Estimated by a model fitted to DFT

Within surrogate HSE, a Mg-on-Hf substitution paired with a Mn-on-Zr substitution (Mg_Hf–Mn_Zr) in HZO (Pc) (an ordered alloy) is found to have a binding energy Eb (positive = bound) for Mg_Hf[2-] + Mn_Zr[0] -> (Mg_Hf–Mn_Zr)[2-] of 0.2 eV.